Surrogate-model predictions

Task: estimate the ML-estimated r²SCAN+rVV10 result for I4/mcm Ta2B(101) on P63/mmc V2AlC(0001).
Answer: separation work 4.9 J m-2

Task: estimate the ML-estimated r²SCAN+rVV10 result for P42/mnm GeO2(100) on R-3m Ba3V2O8(01-15).
Answer: separation work 0.8 J m-2

Q: What does ML-estimated r²SCAN+rVV10 give for W2B(211) (I4/mcm) on top of ScSb(100) (Fm-3m)?
A: The separation work is 2.6 J m-2.

Q: What does ML-estimated r²SCAN+rVV10 give for TaN(100) (Fm-3m) on top of Nb4N5(001) (I4/m)?
A: The separation work is 3.8 J m-2.

Task: estimate the ML-estimated r²SCAN+rVV10 result for Ti2O(10-10) (P-3m1) on top of Ca2Si(100) (Pnma) (remark: this method failed a lab check: work of separation).
Answer: separation work 2.2 J m-2

Q: What does ML-estimated r²SCAN+rVV10 give for BaAg5(11-21) (P6/mmm) on top of Cr2AlC(0001) (P63/mmc)?
A: The separation work is 2.6 J m-2.

Task: estimate the ML-estimated r²SCAN+rVV10 result for the Ni(111)/N-ended MoN(11−20) interface (remark: this method has passed no lab check, and failed one on pairs that react).
Answer: ideal work of separation (W_sep) 2.4 J m-2

Q: What does ML-estimated r²SCAN+rVV10 give for the Zr(0001)/Sn-ended SrSnO3(010) interface (remark: this method failed a lab check: a work of adhesion's change between two substrates)?
A: The ideal work of separation (W_sep) is 5.3 J m-2.

Task: estimate the ML-estimated r²SCAN+rVV10 result for MoN(10-10) (P63mc) on top of ZrIr3(100) (Pm-3m).
Answer: separation work 5 J m-2

Q: What does ML-estimated r²SCAN+rVV10 give for the Fe(110)/Zr-ended Zr2SnC(0001) interface (remark: this method has passed no lab check, and failed one on pairs that react)?
A: The ideal work of separation (W_sep) is 4.4 J m-2.

Q: What does ML-estimated r²SCAN+rVV10 give for TiN(100) (Fm-3m) on top of LiI(111) (Fm-3m) (remark: this method failed a lab check: work of separation)?
A: The separation work is 0.5 J m-2.

Q: What does ML-estimated r²SCAN+rVV10 give for R32 Ni3S2(21-31) on Im-3m W(111)?
A: The separation work is 3.6 J m-2.

Task: estimate the ML-estimated r²SCAN+rVV10 result for TaB(010) (Cmcm) on top of CdSnAs2(101) (I-42d) (remark: this method failed a lab check: work of separation).
Answer: separation work 3 J m-2

Q: What does ML-estimated r²SCAN+rVV10 give for Al(111) (Fm-3m) on top of Nb3Si2(111) (P4/mbm)?
A: The separation work is 3.4 J m-2.

Task: estimate the ML-estimated r²SCAN+rVV10 result for Fm-3m MgSe(100) on P-421m BaTe3(001).
Answer: separation work 0.3 J m-2

Task: estimate the ML-estimated r²SCAN+rVV10 result for PbTe(110) (Fm-3m) on top of RuSi(110) (P213).
Answer: separation work 1.5 J m-2

Task: estimate the ML-estimated r²SCAN+rVV10 result for P6/mmm NbB2(10-11) on Fm-3m Ni(111).
Answer: separation work 4.2 J m-2

Q: What does ML-estimated r²SCAN+rVV10 give for CoSi(100) (P213) on top of V8N(100) (P42/mnm)?
A: The separation work is 4.9 J m-2.

Q: What does ML-estimated r²SCAN+rVV10 give for RuP2(001) (Pnnm) on top of GeO2(10-10) (P3121)?
A: The separation work is 2.8 J m-2.

Task: estimate the ML-estimated r²SCAN+rVV10 result for Ag(111) (Fm-3m) on top of Ni3Ge(111) (Pm-3m).
Answer: separation work 2.6 J m-2

Q: What does ML-estimated r²SCAN+rVV10 give for YGa2(10-11) (P6/mmm) on top of Pd4Se(110) (P-421c)?
A: The separation work is 3.6 J m-2.

Q: What does ML-estimated r²SCAN+rVV10 give for P-4m2 InGaSb2(001) [zincblende (100)] on P3121 Te(10-10)?
A: The separation work is 0.4 J m-2.

Task: estimate the ML-estimated r²SCAN+rVV10 result for Ni3Si(111) (Pm-3m) on top of SrMg(100) (Pm-3m).
Answer: separation work 2.4 J m-2

Q: What does ML-estimated r²SCAN+rVV10 give for HfW2(111) (Fd-3m) on top of BaSiO3(001) (P212121) (remark: this method failed a lab check: work of separation)?
A: The separation work is 1.7 J m-2.